Estimated by a model fitted to DFT

Compound & Symmetry & System & Functional & Remark & Result \\
\hline
monoclinic HfO$_{2}$ & P2$_{1}$/c & pair made of nitrogen substituting for oxygen and nitrogen substituting for oxygen & surrogate HSE06 hybrid DFT & - & pair binding energy (energy released on pairing) for N$_\text{O}^{1-}$ + N$_\text{O}^{2+}$ → (N$_\text{O}$–N$_\text{O}$)$^{1+}$ 2.34 eV \\
cubic In$_{2}$O$_{3}$ & - & pair made of the hydrogen interstitial and the manganese interstitial & ML-HSE06 hybrid DFT & - & pair binding energy (energy released on pairing) for H$_\text{i}^{1+}$ + Mn$_\text{i}^{3+}$ → (H$_\text{i}$–Mn$_\text{i}$)$^{4+}$ -0.84 eV \\
zinc-blende GaSb & F$\bar{4}$3m & silicon–vacancy pair moving on the gallium sublattice, q = +2 & ML-r2SCAN meta-GGA & - & migration barrier 1.88 eV \\
zinc-blende AlAs & F$\bar{4}$3m & diffusion of interstitial nickel, q = +1 & ML-r2SCAN meta-GGA & - & migration barrier 0.32 eV \\
m-ZrO$_{2}$ & - & pair made of the oxygen vacancy and the nitrogen interstitial & ML-predicted HSE06 hybrid DFT & - & pair binding energy (energy released on pairing) for V$_\text{O}^{2+}$ + N$_\text{i}^{2+}$ → (V$_\text{O}$–N$_\text{i}$)$^{4+}$ -0.05 eV \\
3C-SiC & - & pair made of aluminum substituting for silicon and strontium substituting for carbon & estimated HSE06 hybrid DFT & - & pair binding energy (energy released on pairing) for Al$_\text{Si}^{1-}$ + Sr$_\text{C}^{1+}$ → (Al$_\text{Si}$–Sr$_\text{C}$)$^{0}$ 1.21 eV \\
rutile GeO$_{2}$ & P4$_{2}$/mnm & diffusion of interstitial iodine, q = +1 & estimated HSE06 hybrid DFT & - & migration barrier 0.84 eV \\
GaP & F-43m & Hf migration by the interstitial mechanism, zinc-blende, charge +4 & ML-estimated r2SCAN meta-GGA & - & migration barrier 1.97 eV \\
α-quartz SiO$_{2}$ & - & pair made of phosphorus substituting for oxygen and selenium substituting for oxygen & ML-HSE06 hybrid DFT & shallow levels aren't counted & transition level ε(0/1−) measured from the VBM 4.25 eV \\
AlN & P63mc & P migration by the interstitial mechanism, wurtzite, charge +1 & ML-r2SCAN meta-GGA & - & migration barrier 1.34 eV \\
diamond (C) & - & pair made of germanium at a substitutional site and the chlorine interstitial & surrogate HSE06 hybrid DFT & - & pair binding energy (energy released on pairing) for neutral pair from neutral constituents 0.13 eV \\
zinc-blende GaAs & - & pair made of cadmium substituting for gallium and niobium substituting for gallium & surrogate HSE06 hybrid DFT & - & pair binding energy (energy released on pairing) for Fermi energy at mid-gap 0.36 eV \\
diamond cubic Si & Fd-3m & O on Si's site next to interstitial C & ML-HSE06 hybrid DFT & shallow levels aren't counted & transition level ε(1+/0) measured from the VBM 0.26 eV \\
2H-WSe$_{2}$ & - & pair made of molybdenum substituting for tungsten and sodium substituting for tungsten & ML-predicted HSE06 hybrid DFT & shallow levels aren't counted & transition level ε(1+/0) measured from the VBM 0.03 eV \\
β-Ga$_{2}$O$_{3}$ & C2/m & diffusion of interstitial carbon, q = -2 & ML-r2SCAN meta-GGA & - & migration barrier 1.48 eV \\
ordered Hf$_{0.5}$Zr$_{0.5}$O$_{2}$ & Pc & pair made of cadmium substituting for zirconium and magnesium substituting for hafnium, an ordered alloy & ML-HSE06 hybrid DFT & - & pair binding energy (energy released on pairing) for neutral pair from neutral constituents 1.22 eV \\
InGaZnO$_{4}$ & P2/m & pair made of lithium substituting for zinc and scandium substituting for zinc, an ordered alloy & estimated HSE06 hybrid DFT & shallow levels aren't counted & transition level ε(1+/0) measured from the VBM 0.23 eV \\
wurtzite GaN & P63mc & Y on Ga's site next to a vacancy of Ga & estimated HSE06 hybrid DFT & - & pair binding energy (energy released on pairing) for Y$_\text{Ga}^{0}$ + V$_\text{Ga}^{0}$ → (Y$_\text{Ga}$–V$_\text{Ga}$)$^{0}$ 0.57 eV \\
B4 ZnO & - & pair made of gallium substituting for zinc and phosphorus substituting for oxygen & surrogate HSE06 hybrid DFT & shallow levels aren't counted & transition level ε(1+/0) measured from the VBM 0.78 eV \\
corundum (Al$_{2}$O$_{3}$) & - & pair made of strontium substituting for aluminum and strontium substituting for aluminum & estimated HSE06 hybrid DFT & shallow levels aren't counted & transition level ε(0/1−) measured from the VBM 1.49 eV \\
zircon-type HfSiO$_{4}$ & - & pair made of beryllium substituting for silicon and carbon substituting for oxygen & estimated HSE06 hybrid DFT & - & pair binding energy (energy released on pairing) for Fermi energy at the conduction band edge -2.19 eV \\